Machine-learning estimates, not calculations

Within ML-predicted r²SCAN+rVV10, La(001)/HfSi(210) (remark: this method has passed no lab check, and failed one on pairs that react) is found to have an interfacial cleavage energy of 2.4 J/m2.
a film of Fe₃Al(100) on Cu₃Al(001) was studied in ML-predicted r²SCAN+rVV10, where its work of separation (WoS) equals 3.25 J/m2.